Estimates only: a machine-learned model predicted what each named method would give, and no value below is a calculation or measurement. Some random noise has been added.

With ML-r2SCAN+rVV10, the film-substrate work of separation (including relaxation, with the impurity remaining on the surface where it is more stable) for Pd(001) bonded to fluorite-type PbF2(111) with 1.00 ML of Cl in between (remark: this method failed a lab check: a work of adhesion's change between two substrates) is about 0.6 J/m2.
Q: What is the ML-r2SCAN+rVV10 relaxed film-substrate work of separation for a film of Sr(001) on ZrC(001) (rock salt structure) with an amount of S equivalent to 2.25 ML at the interface (remark: this method has passed no lab check, and failed one on pairs that react)? A: about 0.4 J/m2.
For a system consisting of the In(101)/LiNbO3(11-20) (lithium niobate structure) interface after the addition of an amount of B equivalent to 1.06 ML (remark: this method failed a lab check: a work of adhesion's change between two substrates), the ML-r2SCAN+rVV10 relaxed separation work is about 0.3 J/m2.
ML-r2SCAN puts the relaxed film-substrate work of separation for the Cu(111)/anti-anatase-type Mo2N(001) stack with a sheet density of 9.2e14 Cl atoms per cm² between the layers (remark: not checked against measurements) at 0.7 J/m2.
For reference, the ML-r2SCAN+rVV10 relaxed work of separation (impurity left on the energetically preferred surface) for the Re(0001)-on-wurtzite-type AlN(11-20) interface carrying O at a coverage of 0.23 ML (remark: this method failed its lab check) is 2.43 J/m2.
With ML-r2SCAN, the interfacial work of separation for Ir(111) on OsB2(210) (ruthenium diboride structure) with an amount of O equivalent to 0.83 ML trapped beneath the film (remark: not checked against measurements) is about 0.6 J/m2.
Question: For an interface holding O at 1 monolayer coverage between In(101) and rock salt-type HfC(001) (remark: not checked against measurements), what is the work of separation in ML-r2SCAN? Answer: 1.81 J/m2.
Using ML-r2SCAN+rVV10, we find that the relaxed work of separation (cost per unit area of detaching the film, with the impurity on the more favourable face) for Ru(0001) bonded to Ta2C(01-12) (anti-CdI2 structure) with F at an areal density of 4.4 nm^-2 in between (remark: this method has passed no lab check, and failed one on pairs that react) is 2.5 J/m².
Entry for Sb(0001) in contact with S-ended 211 MAX-type Ti2SC(0001) across an interface containing Mg at a coverage of 1.14 ML (remark: not checked against measurements): ML-r2SCAN work of separation (relaxed, with the impurity staying on whichever surface gives the lower energy) = about 1.23 J/m2.
Within ML-r2SCAN, the separation energy per unit area (after relaxation, impurity kept on the side that minimizes the energy) for the In(101)/ZrO2(111) (baddeleyite structure) interface after the addition of N at 0.31 monolayer coverage (remark: not checked against measurements) comes to about 0.4 J/m2.
For reference, the ML-r2SCAN+rVV10 interfacial work of separation (both surfaces relaxed, impurity retained by the one that binds it more strongly) for N-ended antiperovskite-type Ti3AlN(001) coated with Cr(110), with 11.9 O atoms per square nanometre at the boundary (remark: this method has passed no lab check, and failed one on pairs that react) is 2.1 J/m².
For the Cr(110)/Ta2C(0001) (anti-CdI2 structure) boundary decorated with B at 0.19 monolayer coverage (remark: this method has passed no lab check, and failed one on pairs that react), we find the ML-r2SCAN+rVV10 relaxed separation energy per unit area to be 5.4 J/m².
The ML-r2SCAN+rVV10 value of the relaxed work of separation (cost per unit area of detaching the film, with the impurity on the more favourable face) for the Cu3Au(111)/tetragonal zirconia-type ZrO2(101) boundary decorated with a sheet density of 8.1e14 Cl atoms per cm² (remark: this method failed a lab check: a work of adhesion's change between two substrates) is 0.42 J/m².
